# Machine-learning estimates for possibly hypothetical materials (not first-principles results)

We ran ML-DFT (r2SCAN) on Al and Rh on each other's sites in Mg4RhAl [F-43m] (charge: 0) and found that its formation energy of a close antisite pair is 1.20 eV.
When CsTl2NbO4 (cesium thallium niobium oxide) [Pmn2_1, no. 31] is calculated with ML-hybrid DFT (HSE06), the optical permittivity ε_opt is 3.71.
We ran ML-r²SCAN+rVV10 on ZnCd3Ge2Te4Se2 [R3m, no. 160] and found that its estimated Eg is 0.90 eV.
When MgPdBiAl [F-43m] is calculated with ML-DFT (r2SCAN), the estimated Eg is 0.00 eV.
When amorphous Hf46Cu42Si12 oxide is calculated with ML-r²SCAN with HSE06's shift (remark: a learned potential made the glass; this method failed a lab check), the estimated Tauc gap is 4.21 eV.
When the (001) face of Mg2Ge (magnesium germanide) [Pnma, no. 62] is calculated with ML-r²SCAN+rVV10, the surface energy per unit area is 0.88 J m-2.
When a MgV2O6(001)/rhombohedral Ga2O3(10-11) heterostructure is calculated with ML-r²SCAN+rVV10 with HSE06 band edges, the valence band offset of MgV2O6 with respect to Ga2O3 is 0.25 eV.
When N at the O position in Zn2Se3O8 [C2/c, no. 15] (Δμ at the growth limit of lowest defect ΔHf) is calculated with ML-r²SCAN with HSE06 band edges (remark: further charges may be stable), the formation energy with the Fermi level at midgap is 3.23 eV.
We ran ML-r²SCAN+rVV10 with HSE06 band edges on the Sb self-interstitial in Ga2AlSb3 (gallium aluminum antimonide) [I-4m2, no. 119] (Δμ at the growth limit of lowest defect ΔHf) (remark: further charges may be stable) and found that its formation energy with the Fermi level at midgap is 3.31 eV.
When Ge2TeSe3S6 [Pmm2, no. 25] is calculated with ML-r²SCAN+rVV10, the incompressibility is 20.8 GPa.
We ran ML-r²SCAN with HSE06 band edges on interstitial Ca in BaCa(CO3)2 [P21/m] (remark: further charges may be stable) and found that its transition level ε(1+/0) measured from the VBM is 4.18 eV.
When CsAsO2 [Pbcm, no. 57] is calculated with ML-DFT (r2SCAN), the εs is 7.1.